Estimates, from a fitted model

# ML-estimated θ_D [K]
In1.9Ga0.1Bi | 110
Au0.5Pd0.5Te2 | 190
Pr2Fe2Si2C | 370
TaSe0.79Te1.21 (space group R3m) | 160
Rb4Li15Mn2B3Se16 | 210
Na3Sn2Au (space group Fd-3m) | 190
SrCu2As1.84Sb0.16 | 240
LuSn2 | 230